Estimates, from a fitted model

# ML-estimated linear thermal expansivity [10⁻⁶/K]; ML-estimated Debye temperature θ_D [kelvin]
TmGaAs₂ | 10.6 260
Pt₀.₇Fe₀.₃ (Fm-3m, no. 225) | 10.1 280
BaZrH₆ | 14.7 350
La₀.₅Y₄.₅Co₂O₁₂ | 8.8 440
SiS₀.₃O₁.₇ | 9.0 490
CeCr2S5 | 12.5 360
BaLi₂Mg₂C₂ (R-3m, no. 166) | 14.7 380
GdHS₂ | 13.5 270